Calculated results with some random noise added

According to approximate HSE06, substitutional calcium on the gallium sublattice in beta-Ga2O3 has a transition level above valence band (+1/0) of -0.1 eV. At the approximate HSE06 level, the Ca_Al-Ga_Al pair in α-Al2O3 (R-3c) shows a E(+2/+1) − E_VBM of 0.64 eV. At the approximate HSE06 level, the C_O-P_Si pair in α-quartz SiO2 (remark: C_O–P_Si(-1) is lower with its parts further apart; C_O–P_Si(-3) has rearranged away from the named sites; the host may rearrange around C_O–P_Si(-3); C_O–P_Si(-3) may not be converged; at or just beyond a band edge in HSE06) shows a (-1/-3) level measured from the valence band maximum of 8.18 eV.